Approximate values from a learned model for real and hypothetical materials (not simulated directly).

ML-DFT-r2SCAN run on Ni8Ga5Al6TiSr [R3m] (remark: without LO-TO splitting) finished: highest phonon wavenumber at q = 0 (without LO–TO splitting) = 371 cm-1
ML-DFT-r2SCAN run on sodium strontium phosphide Na3SrP2 [C2/m], (20-1) surface finished: IP = 2.21 eV
ML-DFT-r2SCAN run on GaBO3 [Cmcm] finished: electronic part of the relative permittivity at the r²SCAN level = 3.36
ML-r²SCAN+D4 run on yttrium zinc nitride Y3ZnN3 [P4/mmm] finished: estimated band gap = 0.00 eV
ML-r²SCAN+rVV10 run on Pt(111) on SnO2(101), lattice match 3 (remark: this method failed a lab check) finished: work of interfacial separation = 2.00 J m-2
ML-r²SCAN+rVV10 with HSE06 band edges run on Au(111)/TeO2(101) finished: φBn = 1.88 eV
ML-r²SCAN+rVV10 with HSE06 band edges run on P4/mmm TiAlN2(001) [rock salt (100)] on F-43m TbNiSb(110) (remark: this method failed a lab check; 4f levels left out) finished: φBn = 0.26 eV
ML-r²SCAN+rVV10 with HSE06 band edges run on Se(10-10) deposited on CaSe(100) finished: valence band discontinuity ΔEv (positive if higher in Se) = -0.11 eV
ML-DFT-r2SCAN run on RhO2 on AlSb(110) finished: interfacial energy σ = -5.83 J m-2
ML-r²SCAN+rVV10 run on amorphous Si74N9H17 at 2.462 g/cm³ (remark: a learned potential made the glass) finished: formation energy = 0.09 eV/atom
ML-r²SCAN with HSE06 band edges run on calcium strontium oxide Ca5SrO6 [C2/m], V_Ca defect, optimal growth conditions for forming the defect (remark: further charges may be stable) finished: formation energy (EF = Eg/2) = 0.32 eV
ML-DFT-r2SCAN run on lanthanum nickel tantalum nitride La3Ni2Ta2N3 [I4/mmm] finished: orientation-averaged linear expansion coefficient α(300 K) = 8.0 ×10⁻⁶ K⁻¹
ML-r²SCAN+rVV10 run on magnesium tantalum nitride Mg2TaN3 [C2/c], (111) surface finished: IP = 4.71 eV
ML-HSE06 with spin–orbit coupling run on Al0.6875In0.3125P/Al0.6875Ga0.3125As0.4375P0.5625 heterojunction grown on GaAs(001) (remark: this method failed a lab check) finished: valence band discontinuity ΔEv (positive if higher in In0.3125Al0.6875P) = -0.26 eV
ML-DFT-HSE06 run on P8S9 [F-43m] finished: estimated band gap = 3.10 eV
ML-DFT-HSE06 run on Sr2Ho2O5 [Ima2], Ho on Sr's site (remark: further charges may be stable; 4f levels left out) finished: (+/0) CTL above the VBM = 4.23 eV
ML-r²SCAN+rVV10 run on single-layer PbI2 supported on Os(0001) finished: Wad (unrelaxed) = 0.61 J m-2
an ML model of a dielectric-dependent hybrid with spin–orbit coupling run on β-Al1.5In0.5O3/β-Al0.5Ga1.5O3 on β-Al0.25Ga1.75O3(−201) (remark: this method failed a lab check) finished: valence band discontinuity ΔEv (positive if higher in β-Al1.5In0.5O3) = 0.00 eV
ML-DFT-HSE06 run on Pr2Zr6PtN5 [Pm] (remark: 4f levels left out) finished: estimated band gap = 0.00 eV
ML-DFT-HSE06 run on AlTaO4 [I41md], Ni on Ta's site (remark: further charges may be stable) finished: (+/0) CTL above the VBM = 0.19 eV
ML-r²SCAN+rVV10 with HSE06 band edges run on Cu(100)/LiH(100) interface (remark: this method failed a lab check) finished: φBn = 1.09 eV
ML-DFT-r2SCAN run on W2Pt6Ir3Al6Zr6 [P4/mbm] finished: ωp = 2.53 eV
an ML model of a learned potential run on amorphous S0.68Se0.16As0.1Sb0.06 finished: dens. = 2.88 g/cm^3
an ML model of a dielectric-dependent hybrid with spin–orbit coupling run on Sr0.5Pb0.5Zr0.5Sn0.5O3/BiGaO3 heterojunction grown on SrSnO3(001) (remark: this method failed a lab check) finished: valence band discontinuity ΔEv (positive if higher in Sr0.5Pb0.5Zr0.5Sn0.5O3) = -0.21 eV